Surrogate-model predictions for real and hypothetical materials (not calculations)

Re(0001)/Sc-terminated ScB2(0001) interface | ML-r2SCAN+rVV10 (remark: this method failed a lab check) | interfacial work of separation: 4.12 J/m²
CoAl(110) on HfSiO4(100) (zircon structure) | ML-r2SCAN+rVV10 (remark: this method failed a lab check) | interfacial work of separation: 0.99 J/m²
Ca(111)/MgF2(101) interface | ML-r2SCAN+rVV10 (remark: this method failed a lab check) | interfacial work of separation: 0.82 J/m²
Sb(0001)/ScPO4(100) interface | ML-r2SCAN+rVV10 (remark: this method failed a lab check) | interfacial work of separation: 0.29 J/m²
Rh(001)/NbSi2(0001) interface | ML-r2SCAN+rVV10 (remark: this method failed a lab check) | interfacial work of separation: 5.62 J/m²
Zn(0001)/TiO2-terminated BaTiO3(001) interface | ML-r2SCAN+rVV10 (remark: this method failed a lab check) | interfacial work of separation: 0.76 J/m²
Cr(110)/CaWO4(001) interface | ML-r2SCAN+rVV10 (remark: this method failed a lab check) | interfacial work of separation: 1.52 J/m²
Ga(010) on WO3(001) (monoclinic tungsten trioxide structure) | ML-r2SCAN+rVV10 (remark: this method failed a lab check) | interfacial work of separation: 0.84 J/m²
TiN(001)/W-terminated W2B(001) interface | ML-r2SCAN+rVV10 (remark: this method failed a lab check) | interfacial work of separation: 3.18 J/m²
Cu(001)/VN(001) interface | ML-r2SCAN+rVV10 (remark: this method failed a lab check) | interfacial work of separation: 1.88 J/m²
Ag(001)/SrMoO4(001) interface | ML-r2SCAN+rVV10 (remark: this method failed a lab check) | interfacial work of separation: 0.52 J/m²
Os(0001)/Hf-terminated SrHfO3(101) interface | ML-r2SCAN+rVV10 (remark: this method failed a lab check) | interfacial work of separation: 1.62 J/m²
Co(0001) on MgCO3(10−14) (calcite structure) | ML-r2SCAN+rVV10 (remark: this method failed a lab check) | interfacial work of separation: 0.58 J/m²
Ce(111)/TiC(001) interface | ML-r2SCAN+rVV10 (remark: this method failed a lab check) | interfacial work of separation: 2.68 J/m²
Tl(0001)/LiCl(110) interface | ML-r2SCAN+rVV10 (remark: this method failed a lab check) | interfacial work of separation: 0.28 J/m²
CuAu(101) on Sc2Si2O7(110) (thortveitite structure) | ML-r2SCAN+rVV10 (remark: this method failed a lab check) | interfacial work of separation: 0.67 J/m²
Sb(0001)/NbB(111) interface | ML-r2SCAN+rVV10 (remark: this method failed a lab check) | interfacial work of separation: 1.45 J/m²
RuAl(110)/SnO2(101) interface | ML-r2SCAN+rVV10 (remark: this method failed a lab check) | interfacial work of separation: 2.58 J/m²
Sb(0001)/CuAlO2(01−12) interface | ML-r2SCAN+rVV10 (remark: this method failed a lab check) | interfacial work of separation: 0.45 J/m²
Al(111) on Mo-ended Mo2B(001) (CuAl2 structure) | ML-r2SCAN+rVV10 (remark: this method failed a lab check) | interfacial work of separation: 4.05 J/m²
Pb(111)/MoO2(−101) interface | ML-r2SCAN+rVV10 (remark: this method failed a lab check) | interfacial work of separation: 0.51 J/m²
Cu(111)/Ti-terminated Ti2AlC(0001) interface | ML-r2SCAN+rVV10 (remark: this method failed a lab check) | interfacial work of separation: 4.30 J/m²
Au(111)/TiAl-terminated Ti3AlN(111) interface | ML-r2SCAN+rVV10 (remark: this method failed a lab check) | interfacial work of separation: 4.03 J/m²
Ga(010)/Ti5Si3(10−10) interface | ML-r2SCAN+rVV10 (remark: this method failed a lab check) | interfacial work of separation: 2.62 J/m²
Sr(111)/SrMoO4(001) interface | ML-r2SCAN+rVV10 (remark: this method failed a lab check) | interfacial work of separation: 1.08 J/m²
Rh(001) on NbN(001) (rock salt structure) | ML-r2SCAN+rVV10 (remark: this method failed a lab check) | interfacial work of separation: 3.72 J/m²
Bi(0001)/Pd2Si(11−21) interface | ML-r2SCAN+rVV10 (remark: this method failed a lab check) | interfacial work of separation: 1.12 J/m²
Pd(111)/Al-terminated Nb2AlC(0001) interface | ML-r2SCAN+rVV10 (remark: this method failed a lab check) | interfacial work of separation: 4.76 J/m²
Pt(111) on Ta2Si(112) (CuAl2 structure) | ML-r2SCAN+rVV10 (remark: this method failed a lab check) | interfacial work of separation: 5.19 J/m²
AgMg(110)/MgCO3(10−14) interface | ML-r2SCAN+rVV10 (remark: this method failed a lab check) | interfacial work of separation: 0.50 J/m²
Al(111)/Co-terminated CoSi(111) interface | ML-r2SCAN+rVV10 (remark: this method failed a lab check) | interfacial work of separation: 2.78 J/m²
V(110)/Ta2Si(112) interface | ML-r2SCAN+rVV10 (remark: this method failed a lab check) | interfacial work of separation: 4.68 J/m²